ML estimates for real and hypothetical materials (not calculations).

Q: What does ML-r2SCAN+rVV10 with HSE06 band edges give for TiN(001) on top of Ca-terminated CaSnO3(010)?
A: The n-type barrier height is -0.2 eV.

Q: What does ML-r2SCAN+rVV10 with HSE06 band edges give for Pt(111) on top of Bi2O3(−101)?
A: The n-type barrier height is 2.0 eV.

Task: estimate the ML-r2SCAN+rVV10 with HSE06 band edges result for Pb(001) on top of rutile-structured TiO2(110).
Answer: n-type barrier height 0.5 eV

Task: estimate the ML-r2SCAN+rVV10 with HSE06 band edges result for Cr(110) on top of ZnF2(110).
Answer: n-type barrier height 1.5 eV

Q: What does ML-r2SCAN+rVV10 with HSE06 band edges give for Al(111) on top of SrMoO4(001)?
A: The n-type barrier height is 0.6 eV.

Q: What does ML-r2SCAN+rVV10 with HSE06 band edges give for Pb(001) on top of anatase-structured TiO2(001)?
A: The n-type barrier height is 0.1 eV.

Task: estimate the ML-r2SCAN+rVV10 with HSE06 band edges result for Ir(001) on top of CaMoO4(112).
Answer: n-type barrier height 1.2 eV

Q: What does ML-r2SCAN+rVV10 with HSE06 band edges give for Cu(111) on top of LaScO3(001)?
A: The n-type barrier height is 2.5 eV.